Rough figures, taken from calculations and perturbed at random

One Ca atom in place of a host Hf atom with a single Ba atom replacing Hf as its nearest neighbour in monoclinic HfO2 was studied in approximate HSE06 (remark: the host may rearrange around Ba_Hf–Ca_Hf(0); the host may rearrange around Ba_Hf(0); the host may rearrange around Ca_Hf(0)), where its energy released by the reaction Ba_Hf(0) + Ca_Hf(0) → Ba_Hf–Ca_Hf(0) equals 1.71 eV.